BL Ta3GeTe6; ML-r2SCAN+rVV10 (remark: this method failed a lab check); interfacial work of separation: 0.364 J/m2
bilayer PdSbTe; ML-r2SCAN+rVV10 (remark: this method failed a lab check); interfacial work of separation: 0.566 J/m2
BL LaAgP2Se6; ML-r2SCAN+rVV10 (remark: this method failed a lab check); interfacial work of separation: 0.261 J/m2
BL Au2Pd3Se5; ML-r2SCAN+rVV10 (remark: this method failed a lab check); interfacial work of separation: 0.484 J/m2
BL LuBr(SeH)2 (SG #62); ML-r2SCAN+rVV10 (remark: this method failed a lab check); interfacial work of separation: 0.353 J/m2
BL CdF2; ML-r2SCAN+rVV10 (remark: this method failed a lab check); interfacial work of separation: 0.380 J/m2
BL NbNiTe3; ML-r2SCAN+rVV10 (remark: this method failed a lab check); interfacial work of separation: 0.359 J/m2
BL Ni2SbSe2; ML-r2SCAN+rVV10 (remark: this method failed a lab check); interfacial work of separation: 0.492 J/m2
BL SiP; ML-r2SCAN+rVV10 (remark: this method failed a lab check); interfacial work of separation: 0.255 J/m2
BL NbIrS4; ML-r2SCAN+rVV10 (remark: this method failed a lab check); interfacial work of separation: 0.346 J/m2
BL PbO; ML-r2SCAN+rVV10 (remark: this method failed a lab check); interfacial work of separation: 0.352 J/m2
BL Sb2PdS6; ML-r2SCAN+rVV10 (remark: this method failed a lab check); interfacial work of separation: 0.293 J/m2
BL GeBi2Se4; ML-r2SCAN+rVV10 (remark: this method failed a lab check); interfacial work of separation: 0.302 J/m2
bilayer PbBi2Te4; ML-r2SCAN+rVV10 (remark: this method failed a lab check); interfacial work of separation: 0.307 J/m2
BL TaNiS5; ML-r2SCAN+rVV10 (remark: this method failed a lab check); interfacial work of separation: 0.332 J/m2
BL V3IrTe8; ML-r2SCAN+rVV10 (remark: this method failed a lab check); interfacial work of separation: 0.384 J/m2
bilayer Zn3Si2O5(OH)4; ML-r2SCAN+rVV10 (remark: this method failed a lab check); interfacial work of separation: 0.349 J/m2
bilayer RhTe; ML-r2SCAN+rVV10 (remark: this method failed a lab check); interfacial work of separation: 0.690 J/m2
BL Ni2LuTe2; ML-r2SCAN+rVV10 (remark: this method failed a lab check); interfacial work of separation: 0.377 J/m2
bilayer NbCoTe3; ML-r2SCAN+rVV10 (remark: this method failed a lab check); interfacial work of separation: 0.344 J/m2
bilayer AgC2S2O6F6; ML-r2SCAN+rVV10 (remark: this method failed a lab check); interfacial work of separation: 0.157 J/m2
BL VAgP2S6; ML-r2SCAN+rVV10 (remark: this method failed a lab check); interfacial work of separation: 0.249 J/m2
BL Ga2Se3; ML-r2SCAN+rVV10 (remark: this method failed a lab check); interfacial work of separation: 0.261 J/m2
BL SiAs2Te4; ML-r2SCAN+rVV10 (remark: this method failed a lab check); interfacial work of separation: 0.341 J/m2
bilayer PrOBr; ML-r2SCAN+rVV10 (remark: this method failed a lab check); interfacial work of separation: 0.299 J/m2
BL Nb2AgTe4; ML-r2SCAN+rVV10 (remark: this method failed a lab check); interfacial work of separation: 0.449 J/m2
BL Bi2SeS2; ML-r2SCAN+rVV10 (remark: this method failed a lab check); interfacial work of separation: 0.273 J/m2
BL CoC2N2S2; ML-r2SCAN+rVV10 (remark: this method failed a lab check); interfacial work of separation: 0.219 J/m2
BL FeC2N2S2; ML-r2SCAN+rVV10 (remark: this method failed a lab check); interfacial work of separation: 0.217 J/m2
bilayer VO(OH)2; ML-r2SCAN+rVV10 (remark: this method failed a lab check); interfacial work of separation: 0.933 J/m2
bilayer YPS4; ML-r2SCAN+rVV10 (remark: this method failed a lab check); interfacial work of separation: 0.217 J/m2